{"formula": "orthorhombic CaHfS3 (calcium hafnium sulfide)", "sg": "Pnma, #62", "case": "(100) face, from the bulk band edges", "xc": "ML-HSE06", "ionization energy [eV]": 6.7}
{"formula": "monoclinic SrSi(AsO4)2", "sg": "C2/m, #12", "case": "(001) face, from the bulk band edges", "xc": "ML-r²SCAN", "ionization energy [eV]": 4.8}
{"formula": "tetragonal BiGa2S4", "sg": "P4/nnc, #126", "case": "(110) face, from the bulk band edges", "xc": "ML-HSE06", "ionization energy [eV]": 5.8}
{"formula": "tetragonal AgYSe2", "sg": "I-42d, #122", "case": "(102) face, from the bulk band edges", "xc": "ML-r²SCAN", "ionization energy [eV]": 5.9}
{"formula": "calcium ferrite-type strontium scandate", "case": "(001) face, from the bulk band edges", "xc": "ML-HSE06", "ionization energy [eV]": 6.4}
{"formula": "triclinic RbSi5MoHO14", "sg": "P-1, #2", "case": "(1-11) face, from the bulk band edges", "xc": "ML-r²SCAN", "ionization energy [eV]": 7.6}
{"formula": "monoclinic Na2TiZnP2N6", "sg": "Pm, #6", "case": "(101) face, from the bulk band edges", "xc": "ML-HSE06", "ionization energy [eV]": 5.0}
{"formula": "monoclinic C10H18MnN2O8", "sg": "P21/c, #14", "case": "(10-1) face, from the bulk band edges", "xc": "ML-HSE06", "ionization energy [eV]": 5.8}
{"formula": "Mg3Te2S", "sg": "Cc", "case": "(101) surface, from the bulk band edges", "xc": "ML-HSE06", "ionization energy [eV]": 6.4}
{"formula": "monoclinic Sr2TbMoO6", "sg": "C2/m, #12", "case": "(001) face, from the bulk band edges", "xc": "ML-r2SCAN+U", "remark": "4f levels left out", "ionization energy [eV]": 2.4}
{"formula": "Ba4In2Se2S5", "sg": "P4/mbm", "case": "(101) surface, from the bulk band edges", "xc": "ML-r2SCAN+rVV10", "ionization energy [eV]": 5.1}
{"formula": "orthorhombic Mg2OSe", "sg": "Pmmn, #59", "case": "(101) face, from the bulk band edges", "xc": "ML-r²SCAN", "ionization energy [eV]": 5.7}
{"formula": "monoclinic BaLaInS4", "sg": "P21/m, #11", "case": "(20-1) face, from the bulk band edges", "xc": "ML-r²SCAN", "ionization energy [eV]": 4.7}
{"formula": "Na3AsS4", "sg": "P-421c", "case": "(001) surface, from the bulk band edges", "xc": "ML-HSE06", "ionization energy [eV]": 6.2}
{"formula": "orthorhombic CaAl4Se7", "sg": "Pmn21, #31", "case": "(100) face, from the bulk band edges", "xc": "ML-r2SCAN+rVV10", "ionization energy [eV]": 6.1}
{"formula": "orthorhombic Ga2MoN2F12", "sg": "Fmmm, #69", "case": "(013) face, from the bulk band edges", "xc": "ML-HSE06", "ionization energy [eV]": 10.1}
{"formula": "Y6ZrI10", "sg": "P-1", "case": "(011) surface, from the bulk band edges", "xc": "ML-r2SCAN+rVV10", "ionization energy [eV]": 3.8}
{"formula": "Fr3YbF6", "sg": "R-3m", "case": "(11-26) surface, from the bulk band edges", "xc": "ML-HSE06", "ionization energy [eV]": 6.6}
{"formula": "monoclinic Na3Ga2RhO6", "sg": "C2/m, #12", "case": "(001) face, from the bulk band edges", "xc": "ML-HSE06", "ionization energy [eV]": 2.6}
{"formula": "LiMgZnPS", "sg": "P3m1", "case": "(10-10) surface, from the bulk band edges", "xc": "ML-HSE06", "ionization energy [eV]": 4.3}
{"formula": "orthorhombic Ba5Se4O", "sg": "Immm, #71", "case": "(001) face, from the bulk band edges", "xc": "ML-r2SCAN+rVV10", "ionization energy [eV]": 4.2}
{"formula": "orthorhombic Tl2CdTe2", "sg": "Ibam, #72", "case": "(130) face, from the bulk band edges", "xc": "ML-HSE06", "ionization energy [eV]": 4.7}
{"formula": "monoclinic Na3SrFe2(PO4)3", "sg": "C2/c, #15", "case": "(20-1) face, from the bulk band edges", "xc": "ML-HSE06", "ionization energy [eV]": 4.7}
{"formula": "orthorhombic Cs6Si3Te9Pb2S2", "sg": "Ibca, #73", "case": "(121) face, from the bulk band edges", "xc": "ML-HSE06", "ionization energy [eV]": 4.6}